ML-r²SCAN+rVV10 predicts that Zr3Cr4Cu3Ni6Sb8 [Imm2] has an interband part of Im ε(ω) at a photon energy of 5 eV of 9.9.

ML-r²SCAN gives OFe2PdC [P4/mmm] an interband part of Im ε(ω) at a photon energy of 5 eV of 7.12.

ML-r²SCAN gives SrCaY2Mg4 [R-3m] an interband part of Im ε(ω) at a photon energy of 5 eV of 3.21.

ML-r²SCAN predicts that GdHf3Ti2 [P-62m] has an interband part of Im ε(ω) at a photon energy of 5 eV of 6.85.

ML-r²SCAN predicts that Y2TaIr3Ge4 [R-3m] has an interband part of Im ε(ω) at a photon energy of 5 eV of 9.7.

ML-r²SCAN predicts that Ba8IrSn2 [C2/m] has an interband part of Im ε(ω) at a photon energy of 5 eV of 3.54.

ML-r²SCAN predicts that LaAl4Si3 [P21/c] has an interband part of Im ε(ω) at a photon energy of 5 eV of 8.12.

ML-r²SCAN+rVV10 gives La6Hf3TeSe2 [C2/m] an interband part of Im ε(ω) at a photon energy of 5 eV of 7.13.

ML-r²SCAN gives La2Ho4Al3Pd6 [P3m1] an interband part of Im ε(ω) at a photon energy of 5 eV of 7.27.

ML-r²SCAN predicts that ScPt2Pb [Fm-3m] has an interband part of Im ε(ω) at a photon energy of 5 eV of 11.4.

ML-r²SCAN gives Sr6YGe2As2 [P4/nmm] an interband part of Im ε(ω) at a photon energy of 5 eV of 6.19.

ML-r²SCAN predicts that Zr5AgIn4 [P4/mmm] has an interband part of Im ε(ω) at a photon energy of 5 eV of 11.1.

ML-r²SCAN+rVV10 predicts that Y10Ag2Te7S [Cmmm] has an interband part of Im ε(ω) at a photon energy of 5 eV of 8.14.

ML-r²SCAN gives Ho6Sc2PdPt5 [R-3m] an interband part of Im ε(ω) at a photon energy of 5 eV of 9.6.

ML-r²SCAN gives SrPdIn5 [P4/mmm] an interband part of Im ε(ω) at a photon energy of 5 eV of 4.33.

ML-r²SCAN predicts that SmNi3Ge4Pt3Rh6 [P4mm] has an interband part of Im ε(ω) at a photon energy of 5 eV of 8.00.

ML-r²SCAN gives La2Ir3PtSi4 [P-4m2] an interband part of Im ε(ω) at a photon energy of 5 eV of 8.7.

ML-r²SCAN+rVV10 predicts that ScGaI [P-3m1] has an interband part of Im ε(ω) at a photon energy of 5 eV of 7.35.

ML-r²SCAN gives Ag7Au2Al2 [Imm2] an interband part of Im ε(ω) at a photon energy of 5 eV of 3.93.

ML-r²SCAN gives LaPdAl5 [P4/mmm] an interband part of Im ε(ω) at a photon energy of 5 eV of 7.66.

ML-r²SCAN gives Ti4InAsSe2 [P2/m] an interband part of Im ε(ω) at a photon energy of 5 eV of 9.6.

ML-r²SCAN gives Rh5Si [R32] an interband part of Im ε(ω) at a photon energy of 5 eV of 6.73.

ML-r²SCAN predicts that ScRhIrSe [Pmmm] has an interband part of Im ε(ω) at a photon energy of 5 eV of 10.2.

ML-r²SCAN gives Ba3MgAg3 [C2/m] an interband part of Im ε(ω) at a photon energy of 5 eV of 2.72.

ML-r²SCAN predicts that Hf4SiGe3 [P63/mmc] has an interband part of Im ε(ω) at a photon energy of 5 eV of 11.1.

ML-r²SCAN gives Sr7Al10ReAg7Ir [I4/mmm] an interband part of Im ε(ω) at a photon energy of 5 eV of 4.28.

ML-r²SCAN gives LaMg2Ag2Sn2 [R-3m] an interband part of Im ε(ω) at a photon energy of 5 eV of 5.52.

ML-r²SCAN predicts that Ba2MgAl3 [P63/mmc] has an interband part of Im ε(ω) at a photon energy of 5 eV of 3.97.

ML-r²SCAN gives Pd2B [P4/nmm] an interband part of Im ε(ω) at a photon energy of 5 eV of 7.78.

ML-r²SCAN gives Ti6PtCr2 [P-62m] an interband part of Im ε(ω) at a photon energy of 5 eV of 8.6.

ML-r²SCAN gives BaCu2Ag2Sn2 [R-3m] an interband part of Im ε(ω) at a photon energy of 5 eV of 5.67.

ML-r²SCAN predicts that Ta3Nb4Ru [P4/mmm] has an interband part of Im ε(ω) at a photon energy of 5 eV of 17.8.